compound & space group & method & remark & result \\
\hline
Bi3SbS3 & P21/m & ML-r²SCAN+rVV10 shifted to the HSE06 gap & - & efficiency of an ideal solar cell 0.5 μm thick by direct absorption 17.7 % \\
amorphous Al83Sr9Fe8 oxide & - & ML-r²SCAN+rVV10 & a learned potential made the glass & mean bond length 1.934 Å \\
Ti5AgSn3 & C2/c & ML-DFT (r2SCAN) & - & longitudinal sound speed 5.17 km/s \\
Y4ZrGe3 & Pmm2 & ML-DFT (r2SCAN) & - & Debye temperature 349 K \\